Learned estimates of DFT results for possibly hypothetical materials (not simulated directly)

melt-quenched amorphous Ge-Hf-La-O (cation ratio Ge:Hf:La = 56:38:6) by ML-r²SCAN (remark: a learned potential made the glass) -> static dielectric constant 12
melt-quenched amorphous gallium-arsenic-antimony-selenium (5 at.% Ga, 35 at.% As, 7 at.% Sb and 53 at.% Se) by ML-r2SCAN+D3 (remark: a learned potential made the glass) -> formation energy per atom -0.1 eV/atom
Mn2CoInC (P4/mmm) by ML-r²SCAN -> plasma energy 2.9 eV
Au₇YZn₅ (Imm2, orthorhombic) by ML-r²SCAN -> E_form -0.4 eV/atom
melt-quenched amorphous indium-germanium-antimony (42 at.% In, 37 at.% Ge and 21 at.% Sb) by ML-r2SCAN with HSE06's shift (remark: a learned potential made the glass; this method failed a lab check) -> estimated E_Tauc 0.3 eV
ZnSeTe (56.25% Te)/InGaAs (62.5% In) interface on a (001) InP substrate by ML-HSE06+SOC (remark: this method failed a lab check) -> conduction band step from ZnSe₀.₄₃₇₅Te₀.₅₆₂₅ to In₀.₆₂₅Ga₀.₃₇₅As -1.0 eV
P3̄m1 MgI₂(0001) deposited on C2/c SrSiO₃(111̄) by ML-r2SCAN+rVV10 with HSE06 band edges -> valence band step from SrSiO₃ to MgI₂ 1.2 eV
amorphous Hf62Al29Nb9 oxide by ML-r2SCAN+rVV10 (remark: a learned potential made the glass) -> Young's modulus E 147 GPa